Estimates, from a fitted model

# ML-estimated Debye temperature Θ_D [K]; ML-estimated atomic volume [Å^3]; ML-estimated formation enthalpy [eV per atom]
Bi$_{3}$S$_{3}$C$_{2}$ 155 23.3 0.09
CsN$_{2}$O$_{6}$ 178 15.90 -0.71
RbRu$_{2}$As$_{2}$ 219 22.3 -0.46
cubic CeNi$_{4}$Sb$_{12}$ (Im$\bar{3}$, no. 204) 266 22.8 -0.32
BiTi$_{3}$ 208 18.84 -0.29
Be2Ge2AsP3 498 17.91 -0.31
yttrium zirconate pyrochlore 579 13.09 -3.8
ScRhSi (P63/mcm) 431 15.80 -1.1
LaIn2Rh0.85Cu0.15 220 23.0 -0.68
IrSi2 (Pnnm) 334 14.98 -0.51
ZrPdPb 278 21.8 -0.67
LaGa3Ir (I4mm) 245 19.44 -0.72
HfGa13 256 17.84 -0.16
LaNi$_{0.3}$Ge$_{1.7}$ 278 22.3 -0.8
CdTiNi$_{2}$P$_{2}$ 377 14.01 -0.69
Ce$_{2}$Si$_{5}$Tc$_{3}$ 354 17.19 -0.74